Surrogate-model predictions

{"compound": "wurtzite AlN", "system": "Sc_Al-Mn_i pair", "method": "surrogate HSE06", "remark": "shallow levels aren't counted", "thermodynamic charge transition level (+2/+1) from the valence band [eV]": 2.01}
{"compound": "germanium", "system": "chlorine atom at an interstitial site paired with an extra, interstitial potassium atom", "method": "surrogate HSE06", "binding energy (attraction positive) for Cl_i(+1) + K_i(+1) → Cl_i–K_i(+2) [eV]": 0.05}
{"compound": "4H-SiC", "system": "nearest-neighbor pair of nitrogen in place of one carbon atom and silver substituting for silicon", "method": "ML-predicted HSE06", "complex binding energy with E_F at the valence band's top [eV]": 0.73}
{"compound": "Sc2O3", "system": "O-site Cl with an adjacent O vacancy, q = +3, bixbyite", "method": "ML-predicted HSE06", "kinetic barrier to long-range diffusion [eV]": 1.81}
{"compound": "In0.5Ga0.5As, with In and Ga in alternate (001) planes (the real alloy is mostly random)", "system": "nickel interstitial beside beryllium at a gallium site", "method": "ML-HSE06", "remark": "shallow levels aren't counted", "ε(+1/0) referenced to the valence band edge [eV]": 0.35}
{"compound": "corundum (Al2O3)", "system": "first-neighbour pair formed by interstitial H and a single Be interstitial", "method": "estimated HSE06", "remark": "shallow levels aren't counted", "+3/+1 charge-state transition energy above the VBM [eV]": 3.87}
{"compound": "monoclinic HfO2", "system": "Si on the O sublattice directly beside the F interstitial", "method": "ML-HSE06", "binding energy for Si_O(+4) + F_i(-1) → Si_O–F_i(+3) [eV]": 2.54}
{"compound": "ZnS", "space_group": "F-43m", "system": "Si migration by the interstitial mechanism, zinc-blende, charge +2", "method": "ML-r2SCAN", "migration enthalpy [eV]": 0.87}
{"compound": "GaN", "system": "+1 state of Mn_i, wurtzite", "method": "ML-predicted HSE06", "kinetic barrier to long-range diffusion [eV]": 1.07}
{"compound": "bixbyite In2O3", "space_group": "Ia-3", "system": "Ca-on-In substitution next to the Fe_In substitutional defect", "method": "surrogate HSE06", "binding energy (positive if they attract) (Ca_In(0) + Fe_In(0) → Ca_In–Fe_In(0)) [eV]": 0.61}
{"compound": "cubic BAs", "space_group": "F-43m", "system": "In_B-Cr_i pair", "method": "ML-estimated HSE06", "binding energy of the pair in charge state 0 [eV]": 0.16}
{"compound": "wurtzite ZnO", "system": "sodium atom occupying a zinc site paired with a nitrogen atom at an interstitial site", "method": "ML-predicted HSE06", "fixed-charge binding energy (q = -1) [eV]": 0.39}